monoclinic Sn4SbSe7 (20-1) surface (#8) by ML-DFT-PBEsol → surface energy σ 0.20 J m-2
hexagonal C6O3Nb6 (20-21) surface (#176) by ML-r2SCAN+rVV10 → surface energy σ 1.89 J m-2
monoclinic GaAsO3 (001) surface (#8) by ML-DFT-r2SCAN → surface energy σ 0.23 J m-2
tetragonal Y4Se7 (001) surface (#117) by ML-r2SCAN+rVV10 → surface energy σ 0.65 J m-2
orthorhombic Ag2BaF4 (101) surface (#71) by ML-r2SCAN+rVV10 → surface energy σ 0.50 J m-2
monoclinic ZnAg5Pd6 (10-1) surface (#10) by ML-DFT-r2SCAN → surface energy σ 1.35 J m-2
orthorhombic Y2SbTe2 (130) surface (#72) by ML-r2SCAN+rVV10 → surface energy σ 0.61 J m-2
Y3RhGe2 (Pnma), (001) surface by ML-DFT-r2SCAN → surface energy σ 1.21 J m-2
Sr5Ca6Al15Ag13Sb2 (I4/mcm), (001) surface by ML-DFT-r2SCAN → surface energy σ 0.79 J m-2
Zr3ZnGaCu3 (P4/mmm), (112) surface by ML-r2SCAN+rVV10 → surface energy σ 1.97 J m-2
hexagonal BaGe3O4 (10-12) surface (#190) by ML-DFT-r2SCAN → surface energy σ 0.49 J m-2
triclinic C11H11N5O5 (01-1) surface (#2) by ML-r2SCAN+rVV10 → surface energy σ 0.15 J m-2
tetragonal Ta5I3 (411) surface (#140) by ML-DFT-r2SCAN → surface energy σ 0.15 J m-2
Li2Zn3Ga (P-42m), (100) surface by ML-DFT-r2SCAN → surface energy σ 0.89 J m-2
orthorhombic Zr2FeO5 (100) surface (#63) by ML-r2SCAN+U → surface energy σ 0.94 J m-2
tetragonal GeSi7C8 (110) surface (#115) by ML-DFT-r2SCAN → surface energy σ 3.08 J m-2
tetragonal NiLaSb2 (101) surface (#129) by ML-DFT-r2SCAN → surface energy σ 0.77 J m-2
monoclinic Mn2SO6H2 (010) surface (#15) by ML-r2SCAN+U → surface energy σ 0.52 J m-2
La9TiCo12SiOs (I-42m), (102) surface by ML-DFT-r2SCAN → surface energy σ 1.05 J m-2
hexagonal SnPdAl (11-20) surface (#186) by ML-DFT-r2SCAN → surface energy σ 0.96 J m-2
rhombohedral Nb2LaCaS3P3 (01-15) surface (#146) by ML-DFT-r2SCAN → surface energy σ 0.67 J m-2
Mg3HfPt4 (P4/mmm), (201) surface by ML-DFT-r2SCAN → surface energy σ 1.55 J m-2
rhombohedral NdLiS2 (01-12) surface (#166) by ML-r2SCAN+rVV10 → surface energy σ 0.61 J m-2
MgRh4In (F-43m), (331) surface by ML-DFT-r2SCAN → surface energy σ 1.70 J m-2